# A fitted model's guesses (not simulated directly)

Pd8InGe2 in Immm, (011) surface by ML-DFT (r2SCAN) → vacuum work function 4.5 eV
Al2NiSe4 in P4_122, at a temperature of 300 K by ML-DFT (r2SCAN) → phonon thermal conductivity of the isotopically pure crystal 9 W/m·K
KZn2BO3Cl2 in R32, B monovacancy, in the growth regime where the defect forms most readily by ML-r²SCAN with HSE06 band edges (remark: further charges may be stable) → defect formation energy E^f for a mid-gap Fermi level 4.9 eV
In3Pt on amorphous SiO2 by ML-DFT (r2SCAN) (remark: a learned potential made the glass; this method failed a lab check) → Φ_m,eff 4.0 eV
Fd-3m Bi2Ru2O7(100) on R-3c Al2O3(0001), fit 2 by ML-r²SCAN+rVV10 with HSE06 band edges (remark: this method failed a lab check) → electron barrier height 5.3 eV
AlZnSbTe in R3m, Mg dopant on an Al site by ML-hybrid DFT (HSE06) (remark: further charges may be stable) → transition level ε(-/0) measured from the VBM 0.0 eV
Sr4Sb2Se in I-42d, at 300 K by ML-r²SCAN+rVV10 → phonon thermal conductivity of the isotopically pure crystal 1.3 W/m·K
ML Bi2Se3/NiAl(110) interface by ML-r²SCAN+rVV10 with HSE06 band edges (remark: this method failed a lab check) → electron barrier height -0.7 eV